# Values estimated by a neural network for real and hypothetical materials

Q: What does ML-DFT (r2SCAN) give for the (170) surface of Ag3TiTe4 in Cmmm?
A: The vacuum work function is 5.07 eV.

Task: estimate the ML-r²SCANh result for HfTa2Fe2CuInSb2 in #44.
Answer: ΔE_f -0.23 eV/atom

Task: estimate the ML-r²SCAN with HSE06's shift result for amorphous arsenic-tellurium-sulfur (45 at.% As, 39 at.% Te and 16 at.% S) (remark: a learned potential made the glass; this method failed a lab check).
Answer: predicted Tauc-plot optical bandgap 0.84 eV

Task: estimate the ML-hybrid DFT (HSE06) result for Rb4P2Se9 in #15.
Answer: ion-clamped dielectric constant 4.40

Task: estimate the ML-r²SCAN with hybrid band edges result for BeCaTe2 on top of 4H-SiC (remark: a learned potential made the glass; this method failed a lab check).
Answer: conduction band discontinuity ΔE_c (positive if higher in BeCaTe2) 0.52 eV

Task: estimate the ML-r²SCAN+rVV10 result for monolayer bismuth telluride on an arsenic(0001) electrode.
Answer: unrelaxed work of adhesion 0.28 J m⁻²

Task: estimate the ML-r²SCAN+rVV10 with HSE06 band edges result for CuZn(110) on top of TiO2-terminated strontium titanate (001).
Answer: Schottky barrier Φ_n 0.30 eV

Q: What does ML-DFT (r2SCAN) give for the (1-10) face of Lu3Mg2ZrSiB2N9 in #2?
A: The surface energy σ is 1.43 J m⁻².